Estimated by a model fitted to DFT

Calculations on Pm-3m NiAl (110) with a Fm-3m ScSe (100) overlayer with ML-estimated r²SCAN+rVV10 yield an ideal work of separation (W_sep) of 1.53 J/m2.

Calculations on I-42d SiO2 (101) with a Fm-3m Na2Te (111) overlayer with ML-estimated r²SCAN+rVV10 yield an ideal work of separation (W_sep) of 1.43 J/m2.

Calculations on R-3m NiCl2 (0001) with a P-3m1 Ge2As2Te5 (0001) overlayer with ML-estimated r²SCAN+rVV10 yield an ideal work of separation (W_sep) of 0.25 J/m2.

Calculations on I-42d CaGeN2 (110) with a Fm-3m Cu (110) overlayer with ML-estimated r²SCAN+rVV10 (remark: this method failed a lab check: work of separation) yield an ideal work of separation (W_sep) of 1.97 J/m2.

Calculations on Cc Ga2Se3 (010) with a P6_3/mmc Ti (0001) overlayer with ML-estimated r²SCAN+rVV10 (remark: this method failed a lab check: work of separation) yield an ideal work of separation (W_sep) of 2.69 J/m2.

With ML-estimated r²SCAN+rVV10, we obtain for Pm-3m LaZn (110) with a P6/mmm ThIr5 (10-10) overlayer an ideal work of separation (W_sep) of 4.1 J/m2.

Calculations on Fd-3m LuIr2 (111) with an I4/mmm NbGa3 (001) overlayer with ML-estimated r²SCAN+rVV10 yield an ideal work of separation (W_sep) of 3.99 J/m2.

Calculations on P-3m1 HfTe2 (0001) with an I4/mcm Ni2B (101) overlayer with ML-estimated r²SCAN+rVV10 yield an ideal work of separation (W_sep) of 1.1 J/m2.

With ML-estimated r²SCAN+rVV10, we obtain for Fm-3m CdF2 (110) with a Fm-3m Rb2Se (110) overlayer an ideal work of separation (W_sep) of 1.05 J/m2.

With ML-estimated r²SCAN+rVV10, we obtain for Pnma PdSi(011) on P4/nmm SmSF(001) (remark: this method failed a lab check: work of separation) an ideal work of separation (W_sep) of 0.94 J/m2.

Calculations on P6/mmm TiB2(10-11) on Pm-3m LaZn(110) with ML-estimated r²SCAN+rVV10 yield an ideal work of separation (W_sep) of 2.68 J/m2.

Calculations on a film of Zn (0001) on NbSi2 (0001) with ML-estimated r²SCAN+rVV10 (remark: this method has passed no lab check, and failed one on pairs that react) yield a separation work of 2.17 J/m2.

With ML-estimated r²SCAN+rVV10, we obtain for R-3m RbDyS2(11-20) on R-3m NaYS2(0001) an ideal work of separation (W_sep) of 0.68 J/m2.

Calculations on I4/mmm Ba2PbO4 (001) with a P6_3/mmc V2AlC (0001) overlayer with ML-estimated r²SCAN+rVV10 (remark: this method failed a lab check: work of separation) yield an ideal work of separation (W_sep) of 3.71 J/m2.

With ML-estimated r²SCAN+rVV10, we obtain for Cmcm YSi(001) on Fm-3m Cu(111) an ideal work of separation (W_sep) of 2.29 J/m2.

With ML-estimated r²SCAN+rVV10, we obtain for P4/mmm CoPt (001) with a Fm-3m ZrC (100) overlayer an ideal work of separation (W_sep) of 3.23 J/m2.

With ML-estimated r²SCAN+rVV10, we obtain for P4_2/mnm ZnF2 (110) with a R-3m YOF (0001) overlayer an ideal work of separation (W_sep) of 0.54 J/m2.

With ML-estimated r²SCAN+rVV10, we obtain for Pm-3m LuMg(100) on I4/m Ti4O5(101) an ideal work of separation (W_sep) of 2.94 J/m2.

Calculations on P6_3/mmc Na3Sb (0001) with a P6_3/mmc BN (0001) overlayer with ML-estimated r²SCAN+rVV10 yield an ideal work of separation (W_sep) of 0.29 J/m2.

Calculations on F-43m SiC (110) with a R-3m PdCoO2 (01-12) overlayer with ML-estimated r²SCAN+rVV10 (remark: this method failed a lab check: work of separation) yield an ideal work of separation (W_sep) of 2.66 J/m2.

Calculations on Pm-3m CoGa (110) with a Pm-3n Mo3Ge (111) overlayer with ML-estimated r²SCAN+rVV10 yield an ideal work of separation (W_sep) of 3.68 J/m2.

Calculations on CuPd(110) on VB(111) (CrB structure) with ML-estimated r²SCAN+rVV10 (remark: this method has passed no lab check, and failed one on pairs that react) yield a separation work of 4.07 J/m2.

Calculations on P4/mmm TaRu(110) on P63/mmc Zr3Al3C5(0001) with ML-estimated r²SCAN+rVV10 yield an ideal work of separation (W_sep) of 3.46 J/m2.

Calculations on P21/m TaS3(10-1) on F-43m BeSe(110) with ML-estimated r²SCAN+rVV10 (remark: this method failed a lab check: work of separation) yield an ideal work of separation (W_sep) of 0.18 J/m2.